crystal & symmetry & case & functional & formation enthalpy [eV] \\
\hline
hexagonal Mg₆Ti₁₆Rh₂N₁₃ & P6₃/mmc & neutral vacant N site, N-rich conditions & ML-r²SCAN & 3.5 \\
trigonal SeS & P3₂21 & neutral vacant Se site, Se-rich conditions & ML-r2SCAN+rVV10 & 1.0 \\